Estimated by a model fitted to DFT

When phosphorus replacing oxygen neighboring aluminum replacing hafnium in ferroelectric orthorhombic HfO2 is calculated with ML-estimated hybrid DFT (HSE06) (remark: shallow levels aren't counted), the (6+/4+) CTL above the VBM is 1.44 eV.
When nickel at an interstitial site neighboring fluorine at an interstitial site in hexagonal GaN is calculated with surrogate hybrid DFT (HSE06) (remark: shallow levels aren't counted), the (+/0) CTL above the VBM is 1.3 eV.
We ran surrogate hybrid DFT (HSE06) on indium replacing carbon neighboring boron replacing carbon in 4H-SiC (remark: shallow levels aren't counted) and found that its (-/2-) CTL above the VBM is 2.37 eV.